Estimated by a model fitted to DFT

We ran ML-predicted HSE06 on a N_i interstitial beside In replacing a Hf atom in monoclinic HfO2 (P21/c) (remark: shallow levels aren't counted) and found that its transition level above valence band (+3/+2) is 0.12 eV.